Output of a DFT surrogate for real and hypothetical materials (not first-principles results).

VNbPd6 in P4/mmm, No. 123
functional: ML-r2SCAN meta-GGA
universal elastic anisotropy index: 0.46